Estimated by a model fitted to DFT

monoclinic zirconia (P21/c), oxygen-silver pair (O_i–Ag_Zr)
functional: surrogate HSE06 hybrid DFT
remark: shallow levels aren't counted
transition level ε(1+/0) measured from the VBM: 1.07 eV

α-Al2O3 (R-3c), Nb on Al's site next to Si on O's site
functional: surrogate HSE06 hybrid DFT
remark: shallow levels aren't counted
transition level ε(2-/3-) measured from the VBM: 7.88 eV

monoclinic hafnium oxide, vacancy-aluminum pair (V_Hf–Al_Hf)
functional: ML-HSE06 hybrid DFT
remark: shallow levels aren't counted
transition level ε(0/1-) measured from the VBM: 1.23 eV

2H-WS2 (P63/mmc), Be on W's site next to Mo on W's site
functional: estimated HSE06 hybrid DFT
remark: shallow levels aren't counted
transition level ε(2-/3-) measured from the VBM: 1.11 eV